compound, symmetry, system, functional, result
BaPd2Hg5, Immm, (112) surface, ML-r²SCAN, surface energy per unit area 0.5 J/m²
K2Na2SrCl6, #194, -, ML-HSE, predicted band gap 6.3 eV
Ni4Si, #87, -, "ML-r2SCAN, quasi-harmonic to first order", mean linear thermal expansion coefficient at 300 K from r2SCAN 11 ppm/K
In3AlF6, #69, -, ML-r²SCAN, predicted band gap 1.5 eV